Surrogate-model predictions

{"compound": "film of SmRh (100) [Pm-3m] on boron nitride (110) [F-43m]", "method": "ML-predicted r²SCAN+rVV10", "remark": "this method failed a lab check: work of separation", "work of separation [J/m²]": 2.15}
{"compound": "film of FeAl6 (001) [Cmcm] on rhodium (110) [Fm-3m]", "method": "ML-predicted r²SCAN+rVV10", "work of separation [J/m²]": 5.63}
{"compound": "gold (111) on top of yttrium monosilicide (111)", "method": "ML-predicted r²SCAN+rVV10", "remark": "this method has passed no lab check, and failed one on pairs that react", "work of separation [J/m²]": 2.24}
{"compound": "film of barium zirconate (100) [Pm-3m] on cadmium tin phosphide (100) [I-42d]", "method": "ML-predicted r²SCAN+rVV10", "work of separation [J/m²]": 0.59}
{"compound": "film of pentaniobium trisilicide (110) [I4/mcm] on gallium fluoride (01-12) [R-3c]", "method": "ML-predicted r²SCAN+rVV10", "remark": "this method failed a lab check: work of separation", "work of separation [J/m²]": 1.94}
{"compound": "P2/c YTaO4(010) on R-3m B6P(10-11)", "method": "ML-predicted r²SCAN+rVV10", "work of separation [J/m²]": 2.02}
{"compound": "I4/mmm WSi2(110) on R-3m Ba2NF(10-14)", "method": "ML-predicted r²SCAN+rVV10", "remark": "this method failed a lab check: work of separation", "work of separation [J/m²]": 1.56}
{"compound": "P4/mmm BaNb7O9(001) on Fm-3m NdSe(100)", "method": "ML-predicted r²SCAN+rVV10", "work of separation [J/m²]": 2}
{"compound": "film of tin (101) [I4_1/amd] on CuAl (11-2) [C2/m]", "method": "ML-predicted r²SCAN+rVV10", "work of separation [J/m²]": 1.69}
{"compound": "film of titanium dioxide (112) [I4_1/amd] on bismuth oxybromide (001) [P4/nmm]", "method": "ML-predicted r²SCAN+rVV10", "work of separation [J/m²]": 0.32}
{"compound": "film of tantalum nitride (11-20) [P-62m] on tantalum disulfide (0001) [P6_3/mmc]", "method": "ML-predicted r²SCAN+rVV10", "work of separation [J/m²]": 0.45}
{"compound": "nickel (111) on top of magnesium titanate (10−14)", "method": "ML-predicted r²SCAN+rVV10", "remark": "this method failed a lab check: a work of adhesion's change between two substrates", "work of separation [J/m²]": 1.28}
{"compound": "film of vanadium phosphide (10-10) [P6_3/mmc] on YNiSb (100) [F-43m]", "method": "ML-predicted r²SCAN+rVV10", "remark": "this method failed a lab check: work of separation", "work of separation [J/m²]": 2.37}
{"compound": "P21/c HfO2(111) on P212121 ZnO2H2(001)", "method": "ML-predicted r²SCAN+rVV10", "work of separation [J/m²]": 1.39}
{"compound": "film of indium phosphide (110) [F-43m] on calcium zirconate (001) [Pnma]", "method": "ML-predicted r²SCAN+rVV10", "work of separation [J/m²]": 1.19}
{"compound": "film of nickel antimonide (10-11) [P6_3/mmc] on vanadium diboride (10-12) [P6/mmm]", "method": "ML-predicted r²SCAN+rVV10", "work of separation [J/m²]": 3.6}
{"compound": "film of vanadium aluminum carbide (0001) [P6_3/mmc] on nickel arsenide (10-10) [P6_3/mmc]", "method": "ML-predicted r²SCAN+rVV10", "work of separation [J/m²]": 3.68}
{"compound": "film of YNi2 (100) [Fd-3m] on calcium sulfide (100) [Fm-3m]", "method": "ML-predicted r²SCAN+rVV10", "remark": "this method failed a lab check: work of separation", "work of separation [J/m²]": 1.09}
{"compound": "Pa-3 CuS2(100) on Pnma Ni2Ge(100)", "method": "ML-predicted r²SCAN+rVV10", "work of separation [J/m²]": 1.48}
{"compound": "film of dirhodium phosphide (110) [Fm-3m] on potassium (110) [Im-3m]", "method": "ML-predicted r²SCAN+rVV10", "work of separation [J/m²]": 1.23}
{"compound": "film of iridium (110) [Fm-3m] on cobalt aluminide (110) [Pm-3m]", "method": "ML-predicted r²SCAN+rVV10", "work of separation [J/m²]": 5.34}
{"compound": "Fm-3m Pb(100) on P63/mmc Na3Sb(10-10)", "method": "ML-predicted r²SCAN+rVV10", "remark": "this method failed a lab check: work of separation", "work of separation [J/m²]": 0.44}
{"compound": "Al3Sc (111) on top of tantalum carbide (001)", "method": "ML-predicted r²SCAN+rVV10", "remark": "this method has passed no lab check, and failed one on pairs that react", "work of separation [J/m²]": 1.94}
{"compound": "film of SmRh (110) [Pm-3m] on NbAu2 (10-11) [P6/mmm]", "method": "ML-predicted r²SCAN+rVV10", "work of separation [J/m²]": 3.11}